Calculated results with some random noise added

With approximate HSE06, we obtain for a nearest-neighbor pair of chlorine on the oxygen site and carbon substituting for oxygen in α-Al2O3 an energy gain upon C_O(0) + Cl_O(+1) → C_O–Cl_O(+1) of 0.91 eV. Calculations on substitutional Ca on the Zr site directly beside H at an interstitial site in monoclinic ZrO2 (P21/c) with approximate HSE06 yield a pair binding energy (Ca_Zr(-2) + H_i(-1) → Ca_Zr–H_i(-3)) of -0.25 eV. Calculations on the first-neighbour pair formed by Y substituting for Hf and a single N atom replacing O in HfZrO4 (Pc) (an ordered alloy) with approximate HSE06 (remark: the host may rearrange around N_O–Y_Hf(+4); N_O–Y_Hf(+4) may not be converged; the host may rearrange around N_O(+5); N_O(+5) may not be converged) yield a binding energy (positive if they attract) (N_O(+5) + Y_Hf(-1) → N_O–Y_Hf(+4)) of 0.67 eV. Calculations on a silicon interstitial beside an indium atom occupying a silicon site in diamond cubic Si with approximate HSE06 yield a charge-conserving binding energy for In_Si(-1) + Si_i(+2) → In_Si–Si_i(+1) of 1.21 eV. Calculations on Ga on Al's site next to Li on Al's site in wurtzite AlN (P63mc) with approximate HSE06 yield a pair binding energy for a Fermi level at the conduction band's bottom of -0.04 eV. With approximate HSE06, we obtain for a nearest-neighbor pair of a H_i interstitial and a vacant B site in bulk hexagonal BN (remark: v_B can rearrange into a lower defect) a binding energy of the neutral pair of 4.87 eV. Calculations on an extra, interstitial H atom beside a Zn vacancy in wurtzite ZnO with approximate HSE06 yield an energy released by the reaction v_Zn(-2) + H_i(+1) → v_Zn–H_i(-1) of 2.93 eV. Calculations on the F interstitial paired with the Hf-on-In substitution at nearest-neighbour distance in crystalline InGaZnO4, with Ga and Zn ordered in rows with approximate HSE06 (remark: Hf_In–F_i can rearrange into a lower defect; F_i can rearrange into a lower defect) yield a binding energy of the neutral pair of 2.12 eV. Calculations on a complex of Nb at a site normally held by Hf and the V_O defect at nearest-neighbour separation in monoclinic HfO2 with approximate HSE06 yield a binding energy (positive if they attract) (Fermi level at mid-gap) of 0.15 eV. With approximate HSE06, we obtain for P on C's site next to a vacancy of Si in 4H-SiC (P63mc) (remark: P_C–v_Si(0) can rearrange into a lower defect; P_C–v_Si can rearrange into a lower defect; v_Si can rearrange into a lower defect) a binding energy (attraction positive) for P_C(+1) + v_Si(-1) → P_C–v_Si(0) of 2.5 eV.